Surrogate-model predictions

Crystal  Symmetry  Case  Theory  Migration barrier [eV]
SiC  P63mc  O migration by the vacancy mechanism, 4H, on Si's site, paired with a vacancy of Si, charge +2  ML-r2SCAN  7.25